# Neural-network predictions for known or invented materials (not first-principles results)

Calculations on monoclinic Ag₂Br₄K (C2/c) with ML-r²SCAN+rVV10 yield a bulk modulus B of 19.7 GPa.

With ML-r²SCAN+rVV10, we obtain for orthorhombic BNSc (Immm) a bulk modulus B of 216 GPa.

Calculations on tetragonal RhSi₃ (I4̄2m) with ML-r²SCAN yield a bulk modulus B of 145 GPa.

Calculations on trigonal BiNi₂Se₃ (P3̄m1) with ML-r²SCAN yield a bulk modulus B of 59 GPa.

Calculations on AgCu2GaSe4 (Pmn21) with ML-r²SCAN yield a bulk modulus B of 65 GPa.

With ML-r²SCAN+rVV10, we obtain for tetragonal Mg₂P₂SeSn (I4̄m2) a bulk modulus B of 59 GPa.

Calculations on KPdAsS4 (I4/mcm) with ML-r²SCAN+rVV10 yield a bulk modulus B of 19.1 GPa.

Calculations on Ti4Si6Pd7Se6 (Amm2) with ML-r²SCAN yield a bulk modulus B of 73 GPa.

With ML-r²SCAN, we obtain for orthorhombic As₈CoFeMo₂ (Fddd) a bulk modulus B of 141 GPa.

With ML-r²SCAN, we obtain for monoclinic Ga₄HgS₇ (C2) a bulk modulus B of 39.0 GPa.

With ML-r²SCAN+rVV10, we obtain for KNa3Pb4Te2Se4 (R-3m) a bulk modulus B of 37.7 GPa.

Calculations on rhombohedral MgScSi (R3) with ML-r²SCAN yield a bulk modulus B of 75 GPa.